These calculated values have been blurred a little, so none is exact

Formula; Symmetry; Case; Theory; Remark; Result
monoclinic HfO2; -; Sn substituting for Hf adjacent to F at an interstitial site; approximate HSE06; "Sn_Hf–F_i can rearrange into a lower defect; the host may rearrange around F_i(0); F_i can rearrange into a lower defect"; binding energy in the neutral charge state -0.14 eV
hexagonal La2O3; P-3m1; N substituting for O paired with Sr on the La site; approximate HSE06; "the host may rearrange around N_O–Sr_La(+2); the host may rearrange around N_O(+3); N_O(+3) may not be converged"; binding energy (attraction positive) for N_O(+3) + Sr_La(-1) → N_O–Sr_La(+2) 0.62 eV
Hf0.5Zr0.5O2 in hafnia's polar orthorhombic form, with Hf and Zr in alternate (001) planes; -; N_O-Y_Zr complex; approximate HSE06; "the host may rearrange around N_O–Y_Zr(+4); N_O–Y_Zr(+4) may not be converged; the host may rearrange around N_O(+5); N_O(+5) may not be converged"; binding energy for N_O(+5) + Y_Zr(-1) → N_O–Y_Zr(+4) 0.86 eV
wurtzite GaN; P63mc; P occupying one N site adjacent to Al substituting for Ga; approximate HSE06; -; binding energy (positive if they attract) (Al_Ga(0) + P_N(+1) → Al_Ga–P_N(+1)) -0.4 eV
θ-Al2O3; -; V_Al-V_O complex; approximate HSE06; v_Al(-3) may not be converged; binding energy with the Fermi level at the conduction band's bottom 0.22 eV
anatase TiO2; -; Al_Ti-F_O complex; approximate HSE06; -; binding energy for all-neutral constituents 2.92 eV
CuAu-I ordered InGaAs2; -; silicon substituting for indium next to a V_Ga vacancy, an ordered alloy; approximate HSE06; "Si_In–v_Ga(0) may not be converged; Si_In–v_Ga can rearrange into a lower defect; v_Ga can rearrange into a lower defect"; binding energy (positive if they attract) (Si_In(+1) + v_Ga(-1) → Si_In–v_Ga(0)) -0.01 eV
wurtzite BeO; P63mc; V_O-V_O complex; approximate HSE06; -; stabilization energy of the pair in v_O(+1) + v_O(+1) → v_O–v_O(+2) 0.04 eV
β-Ga2O3; -; F_O-Ti_Ga complex; approximate HSE06; -; binding energy associated with F_O(+1) + Ti_Ga(+1) → F_O–Ti_Ga(+2) -0.29 eV
bixbyite In2O3; Ia-3; C_O-H_i pair; approximate HSE06; -; binding energy (positive if they attract) (C_O(+2) + H_i(+1) + 2 e⁻ → C_O–H_i(+1)) 0.49 eV
diamond-cubic Ge; -; substitutional Bi on the Ge sublattice paired with a vacancy on the Ge site; approximate HSE06; -; complex binding energy, Bi_Ge(+1) + v_Ge(-3) → Bi_Ge–v_Ge(-2) 2.09 eV
bixbyite Y2O3; -; H interstitial next to an extra, interstitial H atom; approximate HSE06; -; equilibrium binding energy at the host's own trapped hole's level -0.28 eV